# Estimates from a network trained on simulations for materials that may not exist

ML-r²SCAN+rVV10 run on Sc2C(01-11) on BAs(100) (remark: this method failed a lab check) finished: separation work = 2.8 J m-2
ML-r²SCAN+rVV10 run on SrPd5(10-10) on CdCl2(0001) (remark: this method failed a lab check) finished: separation work = 0.6 J m-2
ML-r²SCAN+rVV10 run on Nb(110) on ZnAs(010) (remark: this method failed a lab check) finished: separation work = 2.7 J m-2
ML-r²SCAN+rVV10 run on NaScO2(10-14) on ZnSiN2(100), coincidence cell 2 (remark: this method failed a lab check) finished: separation work = 1.6 J m-2
ML-r²SCAN+rVV10 run on Pnma Sb2Se3(100) on P-6m2 WC(10-11) (remark: this method failed a lab check) finished: separation work = 2.2 J m-2
ML-r²SCAN+rVV10 run on Ba3Nb2O8(0001) on YOF(0001) (remark: this method failed a lab check) finished: separation work = 0.4 J m-2
ML-r²SCAN+rVV10 run on Cu(110) on Ba2PdF6(100) (remark: this method failed a lab check) finished: separation work = 0.8 J m-2
ML-r²SCAN+rVV10 run on Cu(111) on CaSb2O6(10-11) (remark: this method failed a lab check) finished: separation work = 1.4 J m-2
ML-r²SCAN+rVV10 run on CuSe2(001) on NaMgF3(010) (remark: this method failed a lab check) finished: separation work = 0.3 J m-2
ML-r²SCAN+rVV10 run on Ni3Se2(10-11) on BAs(111)A, coincidence cell 2 (remark: this method failed a lab check) finished: separation work = 1.5 J m-2
ML-r²SCAN+rVV10 run on NiSi2(110) on Ag3AsS4(010) (remark: this method failed a lab check) finished: separation work = 1.1 J m-2
ML-r²SCAN+rVV10 run on HfC(100) on NiCl2(0001) (remark: this method failed a lab check) finished: separation work = 0.4 J m-2
ML-r²SCAN+rVV10 run on 1T'-MoTe2(001) on SrCl2(110) (remark: this method failed a lab check) finished: separation work = 0.3 J m-2
ML-r²SCAN+rVV10 run on Pd4Se(001) on SrTiO3(100) (remark: this method failed a lab check) finished: separation work = 1.7 J m-2
ML-r²SCAN+rVV10 run on I41/a SrZnF4(001) on Fm-3m Rh2P(111) (remark: this method failed a lab check) finished: separation work = 0.8 J m-2
ML-r²SCAN+rVV10 run on KZnF3(100) on hexagonal ZnS(10-10) [4H polytype] (remark: this method failed a lab check) finished: separation work = 0.8 J m-2
ML-r²SCAN+rVV10 run on V3Sn(100) on Cs2O(0001) (remark: this method failed a lab check) finished: separation work = 0.4 J m-2
ML-r²SCAN+rVV10 run on Ti2AlC(0001) on PtSn(10-10) (remark: this method failed a lab check) finished: separation work = 3.4 J m-2
ML-r²SCAN+rVV10 run on Fm-3m Al(100) on P-31m SrSb2O6(10-12) (remark: this method failed a lab check) finished: separation work = 2.2 J m-2
ML-r²SCAN+rVV10 run on Pm-3m NiAl(110) on Fd-3m Ti2C(100) (remark: this method failed a lab check) finished: separation work = 2.8 J m-2
ML-r²SCAN+rVV10 run on NaBr(100) on GeSb2Te4(0001) (remark: this method failed a lab check) finished: separation work = 0.2 J m-2
ML-r²SCAN+rVV10 run on BiOCl(001) on Pt2Si(101) (remark: this method failed a lab check) finished: separation work = 0.4 J m-2
ML-r²SCAN+rVV10 run on LiF(100) on HfS2(0001) (remark: this method failed a lab check) finished: separation work = 0.2 J m-2
ML-r²SCAN+rVV10 run on Hf(0001) on TeO2(110) (remark: this method failed a lab check) finished: separation work = 5.8 J m-2